Rough figures, taken from calculations and perturbed at random

{"formula": "3C-gallium phosphide", "case": "magnesium atom occupying a gallium lattice site paired with a tellurium atom occupying a phosphorus lattice site", "xc": "approximate hybrid DFT (HSE06)", "E_bind (neutral pair from neutral constituents, positive = bound) [eV]": 2.45}
{"formula": "ferroelectric orthorhombic hafnium oxide", "case": "strontium atom occupying a hafnium lattice site paired with a tantalum atom occupying a hafnium lattice site", "xc": "approximate hybrid DFT (HSE06)", "E_bind ((Sr_Hf–Ta_Hf)²⁻ formed from Sr_Hf²⁻ + Ta_Hf⁰, positive = bound) [eV]": 0.12}
{"formula": "diamond-cubic Ge", "sg": "Fd-3m", "case": "As on Ge's site next to As on Ge's site", "xc": "approximate hybrid DFT (HSE06)", "E_bind (Fermi level at the valence band maximum, positive = bound) [eV]": -0.42}
{"formula": "cubic yttrium oxide", "sg": "Ia-3", "case": "fluorine atom occupying an oxygen lattice site paired with an oxygen vacancy", "xc": "approximate hybrid DFT (HSE06)", "remark": "F_O–v_O(-1) has rearranged away from the named sites", "(2−/−) thermodynamic transition level above the valence band edge [eV]": 5.25}
{"formula": "3C-silicon carbide", "case": "carbon on the silicon site paired with an oxygen atom occupying a carbon lattice site", "xc": "approximate hybrid DFT (HSE06)", "remark": "at or just beyond a band edge in HSE06", "(0/+) thermodynamic transition level above the valence band edge [eV]": 2.39}
{"formula": "α-quartz SiO2", "sg": "P3221", "case": "S on O's site next to interstitial O", "xc": "approximate hybrid DFT (HSE06)", "(0/+) thermodynamic transition level above the valence band edge [eV]": 2.06}
{"formula": "sinoite (disilicon dinitride oxide)", "case": "aluminum atom occupying a silicon lattice site paired with an oxygen vacancy", "xc": "approximate hybrid DFT (HSE06)", "E_bind ((Al_Si–V_O)⁺ formed from Al_Si⁻ + V_O²⁺, positive = bound) [eV]": 1.68}
{"formula": "wurtzite beryllium oxide", "sg": "P63mc", "case": "beryllium–oxygen divacancy", "xc": "approximate hybrid DFT (HSE06)", "(+/2+) thermodynamic transition level below the conduction band edge [eV]": 8.97}
{"formula": "beta-silicon nitride", "sg": "P63/m", "case": "silicon on the nitrogen site", "xc": "approximate hybrid DFT (HSE06)", "(−/+) thermodynamic transition level above the valence band edge [eV]": 2.96}
{"formula": "HZO (HfZrO4)", "sg": "Pc", "case": "carbon atom occupying an oxygen lattice site paired with a nitrogen atom occupying an oxygen lattice site, ordered arrangement of the alloy atoms", "xc": "approximate hybrid DFT (HSE06)", "remark": "C_O–N_O(+5) may not be converged; the host may rearrange around C_O(+6); C_O(+6) may not be converged; a level of C_O–N_O may be missing", "E_bind ((C_O–N_O)⁵⁺ formed from C_O⁶⁺ + N_O⁻, positive = bound) [eV]": 2.84}
{"formula": "yttrium oxyfluoride (YOF)", "sg": "R-3m", "case": "indium diffusing interstitially, rhombohedral, 3+ charge state", "xc": "approximate DFT (r2SCAN)", "remark": "r2SCAN's barrier changed by +0.36 eV from the smaller supercell to the larger, so it may not be converged in the cell's size; In r2SCAN the search met a form with two or more host atoms on other elements' sites, 3.2 eV under the path's top; The lowest form's or the saddle's largest moves, in the smaller cell and then in HSE06, add up to over 0.8 Å, so HSE06's value is less sure", "migration energy in the (0 0 1) plane [eV]": 3.54}
{"formula": "h-boron nitride", "sg": "P63/mmc", "case": "carbon atom occupying a nitrogen lattice site paired with an oxygen atom occupying a nitrogen lattice site", "xc": "approximate hybrid DFT (HSE06)", "(0/+) thermodynamic transition level above the valence band edge [eV]": 1.23}